{"formula": "Hf₃CrPt₁₂", "sg": "P4/mmm, tetragonal", "case": "(001) surface plane", "xc": "ML-r²SCAN", "surface energy σ [J/m2]": 2.18}
{"formula": "FeRhAs₄", "sg": "P2/m, monoclinic", "case": "(10-1) surface plane", "xc": "ML-r²SCAN", "surface energy σ [J/m2]": 1.13}
{"formula": "Hf₄Pd", "sg": "I4/m, tetragonal", "case": "(120) surface plane", "xc": "ML-r²SCAN", "surface energy σ [J/m2]": 1.89}
{"formula": "Zn(Ir₃)₂", "sg": "C2, monoclinic", "case": "(11-1) surface plane", "xc": "ML-r²SCAN", "surface energy σ [J/m2]": 2.48}